amorphous Si53Ta47 oxynitride with 29% N was studied in an ML model of a learned potential, where its mass density (ρ) equals 5.00 g/cc.